Machine-learning estimates, not calculations

Within ML-r2SCAN+rVV10, RuAl (110)/PbWO4 (101) (remark: this method failed a lab check: a work of adhesion's change between two substrates) is found to have a W_sep of 0.7 J/m².
Pt2Ge (10-10) (P-62m) on top of Co (100) (Fm-3m) was studied in ML-r2SCAN+rVV10, where its W_sep equals 4.1 J/m².
Within ML-r2SCAN+rVV10, WC (10-11) (P-6m2) on top of PdGe (011) (Pnma) is found to have a W_sep of 2.9 J/m².
Within ML-r2SCAN+rVV10, TiO2 (110) (P42/mnm) on top of Ar (111) (Fm-3m) is found to have a W_sep of 0.2 J/m².
Within ML-r2SCAN+rVV10, Pm-3m PrB6(111) on Fm-3m Ni(111) is found to have a W_sep of 3 J/m².
Within ML-r2SCAN+rVV10, P-3m1 Sb2Te(0001) on I4/m Hf5Te4(110) is found to have a W_sep of 0.6 J/m².
VH2 (111) (Fm-3m) on top of AgAlTe2 (101) (I-42d) was studied in ML-r2SCAN+rVV10 (remark: this method failed a lab check: work of separation), where its W_sep equals 0.6 J/m².
Within ML-r2SCAN+rVV10, Fm-3m TiC(100) on I4/mmm Mn2Au(001) is found to have a W_sep of 2.7 J/m².